Crystal	Symmetry	Theory	Remark	Result
SrN₂Br₂	C2/m	ML-r²SCAN+rVV10	-	effective mass of electrons 0.9 mₑ
amorphous SiO2/HfO2 with an oxide layer of 75% Zr and 25% P	-	ML-DFT-r2SCAN	a learned potential made the glass; this method failed a lab check; the HfO2 is largely crystalline	threshold voltage shift -0.18 V